Estimated by a model fitted to DFT

We ran ML-predicted r²SCAN+rVV10 on a cubic MgS (100)/monoclinic ZnV₂O₆ (001) junction and found that its W_sep is 0.52 J/m2.

We ran ML-predicted r²SCAN+rVV10 on P-3m1 Co2AlSi2(11-20) on P21/c La2SiO5(010) (remark: this method failed a lab check: work of separation) and found that its W_sep is 1.07 J/m2.

When Fd-3m NdPt2(100) on R-3m Sb(0001) is calculated with ML-predicted r²SCAN+rVV10, the W_sep is 1.73 J/m2.

We ran ML-predicted r²SCAN+rVV10 on an orthorhombic RuB₂ (001)/rhombohedral Sb₂Te₃ (0001) junction (remark: this method failed a lab check: work of separation) and found that its W_sep is 1.37 J/m2.

When a cubic VN (100)/inverse perovskite Ti₃InN (100) junction is calculated with ML-predicted r²SCAN+rVV10, the W_sep is 4.83 J/m2.

When a cubic InSb (110)/distorted antiperovskite Ca₃AsN (100) junction is calculated with ML-predicted r²SCAN+rVV10, the W_sep is 1.07 J/m2.

We ran ML-predicted r²SCAN+rVV10 on a tetragonal TiAlN₂ (001) [rock salt (100)]/CsCl-type HoMg (100) junction and found that its W_sep is 2.22 J/m2.

When a tetragonal BaZrN₂ (001)/trigonal MgBe₂N₂ (101̄1) junction is calculated with ML-predicted r²SCAN+rVV10, the W_sep is 0.63 J/m2.

When Fd-3m MgSc2S4(110) on Cc Ga2Se3(010) is calculated with ML-predicted r²SCAN+rVV10, the W_sep is 0.67 J/m2.

When a Mn5Si3-type Y₅Si₃ (101̄0)/orthorhombic CaCl₂ (100) junction is calculated with ML-predicted r²SCAN+rVV10 (remark: this method failed a lab check: work of separation), the W_sep is 0.9 J/m2.

When a cubic Pd₃Sn (111)/L12 ThRh₃ (111) junction is calculated with ML-predicted r²SCAN+rVV10, the W_sep is 3.68 J/m2.

When P63/mmc Tl(0001) on Im-3m Na(111) is calculated with ML-predicted r²SCAN+rVV10, the W_sep is 0.72 J/m2.

When a CrB-type TaB (010)/face-centered cubic Pd (100) junction is calculated with ML-predicted r²SCAN+rVV10, the W_sep is 5.34 J/m2.

When an orthorhombic Ru₂Si (010)/cubic ZnS (110) junction is calculated with ML-predicted r²SCAN+rVV10 (remark: this method failed a lab check: work of separation), the W_sep is 1.73 J/m2.

We ran ML-predicted r²SCAN+rVV10 on a pyrite-type PdSb₂ (110)/cubic SiGe (110) junction (remark: this method failed a lab check: work of separation) and found that its W_sep is 1.86 J/m2.

When Fd-3m YRh2(100) on P-421c Pd4Se(001) is calculated with ML-predicted r²SCAN+rVV10, the W_sep is 4.49 J/m2.

We ran ML-predicted r²SCAN+rVV10 on a tetragonal TiAl (101)/monoclinic In₂Ge₂O₇ (010) junction (remark: this method failed a lab check: work of separation) and found that its W_sep is 2.26 J/m2.

When a cubic Ag₂O (100)/TiO₂ (100) [P4₂/mnm] junction is calculated with ML-predicted r²SCAN+rVV10, the W_sep is 1.35 J/m2.

When Pb(001) on YTaO4(−111) (M′-fergusonite structure) is calculated with ML-predicted r²SCAN+rVV10 (remark: this method failed a lab check: a work of adhesion's change between two substrates), the W_sep is 0.37 J/m2.

We ran ML-predicted r²SCAN+rVV10 on a cubic La (100)/orthorhombic VB (010) junction and found that its W_sep is 2.85 J/m2.

When a tetragonal TaRu (111)/tetragonal MgF₂ (100) junction is calculated with ML-predicted r²SCAN+rVV10 (remark: this method failed a lab check: work of separation), the W_sep is 0.98 J/m2.

We ran ML-predicted r²SCAN+rVV10 on a tetragonal Hf₅Te₄ (110)/tetragonal CuBSe₂ (110) junction (remark: this method failed a lab check: work of separation) and found that its W_sep is 0.73 J/m2.

We ran ML-predicted r²SCAN+rVV10 on a cubic MgAu (111)/hexagonal Ho (0001) junction and found that its W_sep is 2.83 J/m2.

We ran ML-predicted r²SCAN+rVV10 on a cubic GaSb (110)/cubic antiperovskite Sr₃BiN (110) junction and found that its W_sep is 0.68 J/m2.

We ran ML-predicted r²SCAN+rVV10 on a hexagonal Nb₃S₄ (101̄0)/rhombohedral TlErS₂ (0001) junction (remark: this method failed a lab check: work of separation) and found that its W_sep is 0.81 J/m2.

We ran ML-predicted r²SCAN+rVV10 on a cubic HoTl (111)/cubic MgAg (110) junction and found that its W_sep is 1.73 J/m2.

When Fm-3m ZrC(100) on Fm-3m Al(100) is calculated with ML-predicted r²SCAN+rVV10, the W_sep is 2.27 J/m2.

We ran ML-predicted r²SCAN+rVV10 on a Pu2C3-type Y₂C₃ (100)/orthorhombic PdSe₂ (001) junction (remark: this method failed a lab check: work of separation) and found that its W_sep is 2.22 J/m2.

We ran ML-predicted r²SCAN+rVV10 on a cubic LiZn (100)/L12 ThRh₃ (111) junction and found that its W_sep is 2.62 J/m2.

We ran ML-predicted r²SCAN+rVV10 on a cubic LuS (100)/tetragonal AgLaOS (001) junction (remark: this method failed a lab check: work of separation) and found that its W_sep is 1.45 J/m2.

When a tetragonal TaO₂ (101)/orthorhombic MgGeN₂ (010) junction is calculated with ML-predicted r²SCAN+rVV10 (remark: this method failed a lab check: work of separation), the W_sep is 3.13 J/m2.

When a rhombohedral Bi (011̄5)/fcc Cu (111) junction is calculated with ML-predicted r²SCAN+rVV10, the W_sep is 1.51 J/m2.